Estimated by a model fitted to DFT

crystal  space group  system  theory  remark  result
3C-SiC  F-43m  F_C-Mg_C pair  surrogate HSE06  -  binding energy (positive if they attract) (F_C(+2) + Mg_C(0) → F_C–Mg_C(+2)) 2.43 eV
HfO2  Pca21  nearest-neighbour configuration of one Cr atom in an interstitial position and F at an interstitial site  surrogate HSE06  shallow levels aren't counted  ε(+2/+1) − E_V 2.34 eV
wurtzite GaN  P63mc  nearest-neighbor pair of a Ga interstitial and Mo on the Ga site  ML-HSE06  shallow levels aren't counted  position of the +3/+2 level above the VBM 1.79 eV
alpha-quartz SiO2  P3221  single C atom replacing O and a vacancy on the Si sublattice on neighbouring sites  surrogate HSE06  -  binding energy of the complex formed via C_O(+1) + v_Si(0) → C_O–v_Si(+1) 8.92 eV